Estimates, from a fitted model

Each compound, then its ML-estimated volume modulus [gigapascals]
Lu2Ir2S7: 110
As3CuK6Se13Tl9: 17
GaIO: 30
Pmmm Ba2Y0.96Lu0.04Cu3O6.85: 110
AgAlSi2O6: 130
Ho4SiC4: 120
Pm-3m TiZn0.27Ga2.73: 100
Nd0.1Gd0.9B2C2: 130
ErCr2: 90
CeP5Rh: 120
ZrSiMo: 180
YSbO3: 56
Al2Nb: 140
Ca3MoO6: 120
Mg0.99Mn0.01H2O2: 41
SrBaLa4Se2F12: 76